Surrogate-model predictions

With ML-HSE, we obtain for vanadium at an interstitial site paired with Na at an interstitial site in cubic calcium fluoride a binding energy of the complex (positive if bound) for Na(i)^• + vanadium(i)^• → (Na(i)–vanadium(i))^•• of -0.27 eV.

Calculations on Ni on Hf's site next to interstitial N in monoclinic HfO2 (space group P21/c) with estimated HSE (remark: shallow levels aren't counted) yield a (0/+) defect level above the top of the valence band of 1.79 eV.

Calculations on Ni at an interstitial site paired with P incorporated on the Si sublattice in 4H-silicon carbide (space group #186) with ML-predicted HSE yield a binding energy of the complex (positive if bound) for Fermi level at the conduction band minimum of 0.78 eV.

With ML-HSE, we obtain for H at an interstitial site paired with Re incorporated on the Ti sublattice in anatase titanium dioxide a binding energy of the complex (positive if bound) for Re(Ti)^•• + H(i)^• → (Re(Ti)–H(i))^••• of -0.19 eV.

With ML-predicted HSE, we obtain for Nb migration by the interstitial mechanism in HfSiO4 (space group I41/amd) (zircon-type, charge +4) a migration barrier of 1.02 eV.

With surrogate HSE, we obtain for S on Ge's site next to interstitial Ni in diamond-cubic Ge (space group Fd-3m) (remark: shallow levels aren't counted) a (0/+) defect level above the top of the valence band of 0.25 eV.

With ML-HSE, we obtain for Cr at an interstitial site paired with Zn incorporated on the Ga sublattice in wurtzite gallium nitride (space group #186) a binding energy of the complex (positive if bound) for Zn(Ga)′ + Cr(i)^•• → (Zn(Ga)–Cr(i))^• of 1.6 eV.

With surrogate HSE, we obtain for Sc incorporated on the Al sublattice paired with Be incorporated on the Al sublattice in wurtzite aluminum nitride (space group #186) a binding energy of the complex (positive if bound) for neutral defects of 0.12 eV.

With ML-HSE, we obtain for Si incorporated on the As sublattice paired with La incorporated on the B sublattice in c-boron arsenide a binding energy of the complex (positive if bound) for La(B)^× + Si(As)′ + 2 h⁺ → (La(B)–Si(As))^• of 0.4 eV.

With ML-estimated HSE, we obtain for the O self-interstitial paired with Zn incorporated on the Y sublattice in C-type yttrium oxide a binding energy of the complex (positive if bound) for Zn(Y)^× + O(i)^× → (Zn(Y)–O(i))^× of 0.9 eV.

Calculations on C on S's site next to interstitial O in zinc-blende ZnS (space group F-43m) with ML-predicted HSE yield a binding energy of the complex (positive if bound) for C(S)^•• + O(i)^× → (C(S)–O(i))^•• of 1.91 eV.

Calculations on S on O's site next to interstitial Cu in α-Al2O3 (space group R-3c) with estimated HSE (remark: shallow levels aren't counted) yield a (4+/5+) defect level below the bottom of the conduction band of 7.81 eV.

With surrogate HSE, we obtain for Nb incorporated on the Mg sublattice paired with Na incorporated on the Mg sublattice in magnesium oxide (space group #225) a binding energy of the complex (positive if bound) for Na(Mg)′ + Nb(Mg)^••• → (Na(Mg)–Nb(Mg))^•• of 1.25 eV.

Calculations on P incorporated on the Zr sublattice paired with La incorporated on the Zr sublattice in ordered Hf0.5Zr0.5O2 (space group #7) (an ordered alloy) with ML-HSE (remark: shallow levels aren't counted) yield a (2-/0) defect level above the top of the valence band of 4.54 eV.

With ML-HSE, we obtain for Y incorporated on the Ga sublattice paired with S incorporated on the O sublattice in monoclinic gallium oxide a binding energy of the complex (positive if bound) for S(O)^× + Y(Ga)^× → (S(O)–Y(Ga))^× of -0.36 eV.

With ML-predicted HSE, we obtain for Te hopping between interstitial positions in indium oxide (space group #206) (bixbyite, charge state +4) a migration barrier of 1.69 eV.